Rough figures, taken from calculations and perturbed at random.

According to approximate r²SCAN (VASP, relaxed), the bulk-to-site segregation energy for B substituting for Si in atomic layer 1 (site 1, coordinated by 1 Ti, 1 Ge and 3 Si) in sample 1 of an amorphous Ti$_{0.50}$(Si,Ge)0.50 contact on Si$_{0.5}$Ge$_{0.5}$ equals -0.62 eV.
For the bulk-to-site segregation energy for wide sample 6 of the B-doped a-Ti$_{0.50}$(Si,Ge)0.50/Si$_{0.5}$Ge$_{0.5}$ contact stack (dopant on Ge site 24 of the film, coordination shell of 7 Ti), the approximate HSE06 + SOC value is about 0.2 eV.
In the approximate r²SCAN (VASP, relaxed) description of Sb-doped a-Ti$_{0.50}$Si$_{0.50}$/Si contact sample 23 (dopant on Si site 4, layer 2, coordination: 2 Ti + 3 Si), the bulk-to-site segregation energy is -1.62 eV.
Approximate r²SCAN (VASP, unrelaxed, spin orbit: False) predicts the bulk-to-site segregation energy for a-Ti$_{0.50}$Si$_{0.50}$/Si interface model 20 with Sb_Si in plane 1 (site 1, 4 Si in the first shell) to be about -0.5 eV.
Our approximate r²SCAN (VASP, relaxed) estimate of the bulk-to-site segregation energy for P for Si in plane 4 (site 1, with 4 Si as neighbours) at a contact of amorphous Ti0.33Si0.67 on Si, sample 3 is -0.36 eV.
For B for Si in plane 3 (site 1, with 4 Si as neighbours) at a contact of amorphous Ti0.50Si0.50 on Si, sample 9, the bulk-to-site segregation energy at the approximate r²SCAN (VASP, relaxed) level of theory is about -1.09 eV.
Approximate r²SCAN (Ansatz, on VASP's structure, smearing ev: 0.3) bulk-to-site segregation energy for substitutional C on Si site 12 (8 Ti and 1 Si neighbors) in the film of the amorphous Ti$_{0.50}$Si$_{0.50}$/Si contact (sample 18): about -0.17 eV.
Within approximate HSE06 + SOC, the bulk-to-site segregation energy for substitutional C on Ge site 1 (3 Ge and 1 Si neighbors) in the film of the amorphous Ti$_{0.50}$(Si,Ge)0.50/Si$_{0.5}$Ge$_{0.5}$ contact (sample 17) comes to 0.07 eV.
Result for the Sn_Si defect coordinated to 1 Ge and 3 Si at site 1 in plane 3 of Si$_{0.5}$Ge$_{0.5}$/a-Ti$_{0.50}$(Si,Ge)0.50 junction sample 13, approximate HSE06 + SOC level, bulk-to-site segregation energy: 0.2 eV.
Q: What is the approximate HSE06 + SOC bulk-to-site segregation energy for a-Ti$_{0.62}$Si$_{0.38}$/Si interface model 1 with In_Si in plane 2 (site 1, 4 Si in the first shell)? A: -0.9 eV.
Approximate HSE06 + SOC bulk-to-site segregation energy for In for Si in plane 1 (site 1, with 3 Ti, 2 Ge and 1 Si as neighbours) at a contact of amorphous Ti0.62(Si,Ge)0.38 on Si0.5Ge0.5, sample 3: -1.38 eV.
If you need the bulk-to-site segregation energy for the Ga_Ge defect with 5 Ti, 1 Ge and 3 Si neighbours in amorphous Ti$_{0.50}$(Si,Ge)0.50 at its contact with the Si$_{0.5}$Ge$_{0.5}$ substrate (site 17, wide sample 3), approximate HSE06 + SOC gives about -0.36 eV.
Approximate r²SCAN (VASP, relaxed, k points: 4, spin orbit: False) puts the bulk-to-site segregation energy for Sb for Ge in plane 5 (site 3, with 2 Ge and 2 Si as neighbours) at a contact of amorphous Ti0.50(Si,Ge)0.50 on Si0.5Ge0.5, sample 22 at about -0.36 eV.
As for a-Ti$_{0.50}$Si$_{0.50}$/Si interface model 3 with In_Si in plane 4 (site 2, 4 Si in the first shell), the bulk-to-site segregation energy with approximate HSE06 + SOC comes out at about -1.00 eV.
The bulk-to-site segregation energy that approximate HSE06 + SOC assigns to a-Ti$_{0.33}$Si$_{0.67}$/Si interface model 2 with P_Si in plane 3 (site 1, 4 Si in the first shell) is -0.7 eV.
